compound, functional, unrelaxed interfacial cleavage energy [J/m2]
1L-GaTe contacted by IrTe2, ML-r²SCAN+rVV10, 0.27
monolayer Sb2Te3 on Sn(101), ML-r²SCAN+rVV10, 0.44
monolayer GeS on Rh(110), ML-r²SCAN+rVV10, 4.39
monolayer WSSe (S side down) on Ru(10-11), ML-r²SCAN+rVV10, 1.58
1L-phosphorene contacted by RuO2(110), ML-r²SCAN+rVV10, 2.14
1L-PbI2 contacted by Ga(010), ML-r²SCAN+rVV10, 0.22
1L-antimonene contacted by Ag(111), ML-r²SCAN+rVV10, 0.90
monolayer PdSe2 on Ti2CCl2, ML-r²SCAN+rVV10, 0.22
1L-SnS contacted by WSi2(110), ML-r²SCAN+rVV10, 1.51
monolayer MoTe2 on CoSi2(111), ML-r²SCAN+rVV10, 0.42
1L-Sb2Te3 contacted by As(0001), ML-r²SCAN+rVV10, 0.29
1L-HfS2 contacted by AuIn2(111), ML-r²SCAN+rVV10, 0.50
monolayer ZrSe2 on Td-MoTe2, ML-r²SCAN+rVV10, 0.27
1L-WS2 contacted by As(01-12), ML-r²SCAN+rVV10, 0.36
1L-antimonene contacted by Mo(110), ML-r²SCAN+rVV10, 1.81
1L-HfS2 contacted by PdTe2, ML-r²SCAN+rVV10, 0.24
1L-ZrS2 contacted by Pd(100), ML-r²SCAN+rVV10, 1.79
monolayer MoSi2N4 on Nb(110), ML-r²SCAN+rVV10, 0.49
1L-PtS2 contacted by TaC(100), ML-r²SCAN+rVV10, 1.27
1L-InSe contacted by Cd(10-10), ML-r²SCAN+rVV10, 0.34
1L-GeS contacted by TaN(100), ML-r²SCAN+rVV10, 2.70
1L-MoS2 contacted by Y(0001), ML-r²SCAN+rVV10, 2.11
1L-h-BN contacted by TiTe2, ML-r²SCAN+rVV10, 0.25
1L-HfS2 contacted by Y(0001), ML-r²SCAN+rVV10, 2.62
monolayer arsenene on W(100), ML-r²SCAN+rVV10, 5.23
1L-PbI2 contacted by W(110), ML-r²SCAN+rVV10, 2.02
monolayer GeS on Zn(10-10), ML-r²SCAN+rVV10, 0.52
1L-InSe contacted by Cd(0001), ML-r²SCAN+rVV10, 0.37
monolayer ZrNCl on ZrC(100), ML-r²SCAN+rVV10, 0.52
1L-BiOI contacted by Pd(100), ML-r²SCAN+rVV10, 1.08
1L-arsenene contacted by Ru(11-20), ML-r²SCAN+rVV10, 4.71
1L-MoSe2 contacted by CoSi2(110), ML-r²SCAN+rVV10, 0.66